Approximate values: calculated results with some random noise added.

What does approximate HSE06 hybrid DFT give for the partition energy (inside Al0.25Ga0.75N less inside GaN) of Bi_N at the Al0.25Ga0.75N/GaN(0001) interface (2.85 × 10¹⁴ atoms per square centimeter)? 0.43 eV.
We consider Cu in an interfacial interstitial site of the Si0.5Ge0.5/Ge(001) heterostructure (1.55 × 10¹⁴ atoms per square centimeter) (remark: another sort of site lies lower; the alloy is an ordered stand-in), for which the approximate r2SCAN meta-GGA partition energy (inside Si0.5Ge0.5 less inside Ge) is -0.40 eV.
If approximate r2SCAN meta-GGA is used for Te_P at the In0.5Al0.5P/In0.5Ga0.5P(001) interface (1.55 × 10¹⁴ atoms per square centimeter), the resulting partition energy (inside In0.5Al0.5P less inside In0.5Ga0.5P) is about 0.06 eV.
Approximate HSE06 hybrid DFT | the Si0.5Ge0.5/Si(111) heterostructure with an interfacial Ge or Si atom replaced by As (1.95 × 10¹⁴ atoms per square centimeter) (remark: the alloy is an ordered stand-in) | partition energy (inside Si0.5Ge0.5 less inside Si) | about 0.12 eV
Next is F as an interstitial at the interface of Al0.5Ga0.5As on GaAs(001) (1.56×10¹⁴ per cm²), where approximate r2SCAN meta-GGA puts the partition energy (inside Al0.5Ga0.5As less inside GaAs) at -0.76 eV.
When Br in an interfacial interstitial site of the Si0.5Ge0.5/Ge(001) heterostructure (1.55 × 10¹⁴ atoms per square centimeter) (remark: the alloy is an ordered stand-in) is treated with approximate r2SCAN meta-GGA, the partition energy (inside Si0.5Ge0.5 less inside Ge) is 0.0 eV.
